Task: estimate the ML-DFT (r2SCAN) result for a (001) slab of F$_2$Rb in P-42m, #111.
Answer: DFT-r2SCAN adsorption energy of atomic fluorine 2.05 eV

Task: estimate the ML-DFT (r2SCAN) result for Br in the Al matrix (T = 650 K).
Answer: grain-boundary segregation free energy ΔG$_{seg}$ -1.62 eV